Estimated by a model fitted to DFT

ML-HSE06 hybrid DFT run on gallium(III) arsenide, Cu–Cd complex (Cu_i–Cd_Ga) finished: Eb (isolated defects minus complex) for Cd_Ga′ + Cu_i^• → (Cd_Ga-Cu_i)^× = 0.48 eV
ML-estimated HSE06 hybrid DFT run on ferroelectric orthorhombic hafnium dioxide, Mn–Ca complex (Mn_Hf–Ca_Hf) finished: Eb (isolated defects minus complex) for Ca_Hf′′ + Mn_Hf′ → (Ca_Hf-Mn_Hf)′′′ = -0.11 eV
estimated HSE06 hybrid DFT run on gallium(III) nitride, Mo–F complex (Mo_Ga–F_N) finished: Eb (isolated defects minus complex) for F_N^•• + Mo_Ga^• → (F_N-Mo_Ga)^••• = -0.87 eV
surrogate HSE06 hybrid DFT run on 4H-silicon carbide, P–Br complex (P_Si–Br_Si) finished: Eb (isolated defects minus complex) for Br_Si^•• + P_Si^• → (Br_Si-P_Si)^••• = -0.72 eV